Values estimated by a neural network for possibly hypothetical materials

Calculations on Ni on Mg's site in AgMg2GaTe4 in I-42m (in the growth that favours it most) with ML-r²SCAN+rVV10 with HSE06 band edges (remark: further charges may be stable) yield an E_form (E_F at midgap) of 0.8 eV.
Calculations on Mg at the Si position (MgSi) in Cd2SnSiAs4 in I-4 with an ML model of the study of a defect (r²SCAN+rVV10, against HSE06's band edges) (remark: further charges may be stable) yield a formation energy of the defect with the Fermi level at mid-gap, under growth conditions that favour it of 1.3 eV.
Calculations on O at the S position (OS) in Al3Zn5In2P5S5 in P-1 (at the allowed chemical potentials that minimize its formation energy) with ML-r²SCAN with HSE06 band edges (remark: further charges may be stable) yield an E_form (E_F at midgap) of 1.6 eV.
With an ML model of the study of a defect (r²SCAN+rVV10, against HSE06's band edges), we obtain for C at the As position (CAs) in As2Te2Se in R-3m (remark: further charges may be stable) a formation energy of the defect with the Fermi level at mid-gap, under growth conditions that favour it of 2.8 eV.
Calculations on N on O's site in HfTiO4 in P-1 (in the growth that favours it most) with ML-r²SCAN with HSE06 band edges (remark: further charges may be stable) yield an E_form (E_F at midgap) of 2.1 eV.
Calculations on Si at the C position (SiC) in C4H6PtS6 in P21/c (at the allowed chemical potentials that minimize its formation energy) with ML-r²SCAN+rVV10 with HSE06 band edges (remark: further charges may be stable) yield an E_form (E_F at midgap) of 1.9 eV.
Calculations on V on Zn's site in Zn2Ti3O8 in P4332 (in the growth that favours it most) with ML-r²SCAN with HSE06 band edges (remark: further charges may be stable) yield an E_form (E_F at midgap) of -1.6 eV.
Calculations on interstitial H (H_i) in BaSrAlTaO6 in F-43m with an ML model of the study of a defect (r²SCAN, against HSE06's band edges) (remark: further charges may be stable) yield a formation energy of the defect with the Fermi level at mid-gap, under growth conditions that favour it of 1.6 eV.
With ML-r²SCAN with HSE06 band edges, we obtain for Se at the S position (SeS) in shandite Co3InSnS2 (at the allowed chemical potentials that minimize its formation energy) (remark: further charges may be stable) an E_form (E_F at midgap) of 0.3 eV.
With ML-r²SCAN with HSE06 band edges, we obtain for antisite Ti on the Ge sublattice (TiGe) in Ba2TiGe2O8 (barium titanium germanate) in P4bm (at the allowed chemical potentials that minimize its formation energy) (remark: further charges may be stable) an E_form (E_F at midgap) of 0.4 eV.
Calculations on Cl at the Se position (ClSe) in ScPSe3S in P-1 (at the allowed chemical potentials that minimize its formation energy) with ML-r²SCAN+rVV10 with HSE06 band edges (remark: further charges may be stable) yield an E_form (E_F at midgap) of 1.0 eV.
With ML-r²SCAN with HSE06 band edges, we obtain for interstitial I in Cd(IO3)2 in P212121 (in the growth that favours it most) (remark: further charges may be stable) an E_form (E_F at midgap) of 2.9 eV.
With ML-r²SCAN with HSE06 band edges, we obtain for the O vacancy (VO) in LiCu3Zr2O6 in C2/m (at the allowed chemical potentials that minimize its formation energy) (remark: further charges may be stable) an E_form (E_F at midgap) of 3.7 eV.
With ML-r²SCAN with HSE06 band edges, we obtain for Ir at the Ba position (IrBa) in Ba2Hf7O16 in P1 (at the allowed chemical potentials that minimize its formation energy) (remark: further charges may be stable) an E_form (E_F at midgap) of 2.2 eV.
With ML-r²SCAN with HSE06 band edges, we obtain for Na at the Ba position (NaBa) in BaCa2(CO3)2F2 in Cmcm (at the allowed chemical potentials that minimize its formation energy) (remark: further charges may be stable) an E_form (E_F at midgap) of -0.4 eV.
With ML-r²SCAN with HSE06 band edges, we obtain for Ru at the Ca position (RuCa) in Ca2(Se2O5)(SeO3) in P-1 (at the allowed chemical potentials that minimize its formation energy) (remark: further charges may be stable) an E_form (E_F at midgap) of 2.3 eV.
Calculations on Eu on Li's site in LiBaAs in P-6m2 (in the growth that favours it most) with ML-r²SCAN+rVV10 with HSE06 band edges (remark: further charges may be stable) yield an E_form (E_F at midgap) of 1.0 eV.
Calculations on the S vacancy (VS) in MgCdZn2S4 in I-42m (at the allowed chemical potentials that minimize its formation energy) with ML-r²SCAN with HSE06 band edges (remark: further charges may be stable) yield an E_form (E_F at midgap) of 1.9 eV.
Calculations on the Sc self-interstitial (Sc_i) in AgScSe2 in I-42d (at the allowed chemical potentials that minimize its formation energy) with ML-r²SCAN+rVV10 with HSE06 band edges (remark: further charges may be stable) yield an E_form (E_F at midgap) of 3.1 eV.
Calculations on F at the O position (FO) in Bi7Ta3O18 in P1 (at the allowed chemical potentials that minimize its formation energy) with ML-r²SCAN with HSE06 band edges (remark: further charges may be stable) yield an E_form (E_F at midgap) of -0.1 eV.
Calculations on antisite Sb on the In sublattice (SbIn) in InSbS in Pnma (at the allowed chemical potentials that minimize its formation energy) with ML-r²SCAN with HSE06 band edges (remark: further charges may be stable) yield an E_form (E_F at midgap) of 0.9 eV.
With ML-r²SCAN+rVV10 with HSE06 band edges, we obtain for Ge on S's site in Mg3Se2S in Cc (in the growth that favours it most) (remark: further charges may be stable) an E_form (E_F at midgap) of 2.7 eV.
Calculations on the O self-interstitial (O_i) in Ca2Sc2O5 in P21/m (at the allowed chemical potentials that minimize its formation energy) with ML-r²SCAN with HSE06 band edges (remark: further charges may be stable) yield an E_form (E_F at midgap) of 0.8 eV.
Calculations on interstitial H (H_i) in Li2Ga2TiGeO8 in P212121 with an ML model of the study of a defect (r²SCAN, against HSE06's band edges, with one trapped carrier's self-interaction removed) (remark: further charges may be stable) yield a formation energy of the defect with the Fermi level at mid-gap, under growth conditions that favour it of 0.2 eV.
With an ML model of the study of a defect (r²SCAN+rVV10, against HSE06's band edges), we obtain for interstitial Ga (Ga_i) in GeP (germanium monophosphide) in C2/m (remark: further charges may be stable) a formation energy of the defect with the Fermi level at mid-gap, under growth conditions that favour it of 2.2 eV.
Calculations on B on Si's site in CaAlSiO4F in C2/c (in the growth that favours it most) with ML-r²SCAN with HSE06 band edges (remark: further charges may be stable) yield an E_form (E_F at midgap) of 0.8 eV.
With ML-r²SCAN with HSE06 band edges, we obtain for the P vacancy (VP) in GaScP2 in R3m (at the allowed chemical potentials that minimize its formation energy) (remark: further charges may be stable) an E_form (E_F at midgap) of 1.5 eV.
Calculations on antisite Al on the Sr sublattice (AlSr) in SrAcAlTiO6 in P4/nmm (at the allowed chemical potentials that minimize its formation energy) with ML-r²SCAN with HSE06 band edges (remark: further charges may be stable) yield an E_form (E_F at midgap) of 1.3 eV.
With ML-r²SCAN with HSE06 band edges, we obtain for Y at the Mg position (YMg) in MgSiP2 (magnesium silicon diphosphide) in Pna21 (at the allowed chemical potentials that minimize its formation energy) (remark: further charges may be stable) an E_form (E_F at midgap) of 1.4 eV.
With ML-r²SCAN with HSE06 band edges, we obtain for As on Si's site in NaCa2Si3O8(OH) in P-1 (in the growth that favours it most) (remark: further charges may be stable) an E_form (E_F at midgap) of 1.3 eV.
Calculations on As at the Se position (AsSe) in PtSnSe in Pca21 (at the allowed chemical potentials that minimize its formation energy) with ML-r²SCAN with HSE06 band edges (remark: further charges may be stable) yield an E_form (E_F at midgap) of 0.6 eV.
Calculations on Li on Ga's site in Cu2GaBSe4 in I-4 (in the growth that favours it most) with ML-r²SCAN with HSE06 band edges (remark: further charges may be stable) yield an E_form (E_F at midgap) of -0.1 eV.